Surrogate-model predictions for possibly hypothetical materials.

We ran ML-HSE06 on a learned potential's paths on Bi interstitial migration in Bi2Te3 (bismuth telluride) (space group No. 166) (ion charge: 3, path: the easiest) and found that its diffusion barrier is 1.07 eV.
We ran ML-r2SCAN on a learned potential's paths on Co interstitial migration in manganese cobalt nitride (Mn3CoN) (space group No. 221) (path: the easiest) and found that its diffusion barrier is 0.73 eV.
When O vacancy hopping in BaV2O6 (barium metavanadate) (space group No. 25) (ion charge: -2, path: the easiest) is calculated with ML-r2SCAN on a learned potential's paths, the diffusion barrier is 0.41 eV.
We ran ML-HSE06 on a learned potential's paths on Y migration by the vacancy mechanism in YGa3N4 (space group Cm) (charge: 3, path: the easiest) and found that its diffusion barrier is 1.02 eV.
When Cu vacancy hopping in sodium chromium copper oxide (NaCr2CuO4) (space group No. 12) (ion charge: 2, path: the easiest) is calculated with ML-HSE06 on a learned potential's paths, the diffusion barrier is 1.10 eV.
We ran ML-r2SCAN on a learned potential's paths on In interstitial migration in Y4Zn2In5 intermetallic (space group No. 10) (path: the easiest) and found that its diffusion barrier is 0.38 eV.
When Al interstitial migration in nickel aluminum selenide (Ni2Al5Se2) (space group No. 166) (path: the easiest) is calculated with ML-r2SCAN+rVV10 on a learned potential's paths, the diffusion barrier is 0.94 eV.
When In migration by the vacancy mechanism in In8BiAs7 (space group F-43m) (charge: 3, path: the easiest) is calculated with ML-r2SCAN on a learned potential's paths, the diffusion barrier is 1.57 eV.